Estimates for ideal, clean interfaces

1. tetragonal TiGa3(112)/orthorhombic Ti3B4(001): ML-r2SCAN+rVV10 interfacial work of separation 2.92 J/m2
2. orthorhombic Ag2SeO4(001)/cubic CoCr2O4(111): ML-r2SCAN+rVV10 interfacial work of separation 1.12 J/m2
3. monoclinic ZrTe3(001)/FeB-type TiB(001): ML-r2SCAN+rVV10 interfacial work of separation 1.81 J/m2
4. orthorhombic HfSi(210)/cubic KBr(100): ML-r2SCAN+rVV10 (remark: this method failed a lab check: work of separation) interfacial work of separation 0.4 J/m2